Tl₂NiSe₂O₆ in C2/m by ML-r2SCAN+U and HSE06 → static dielectric constant 16.7
TiSn(BO3)2 in R-3 by ML-r2SCAN+U and HSE06 → static dielectric constant 38.7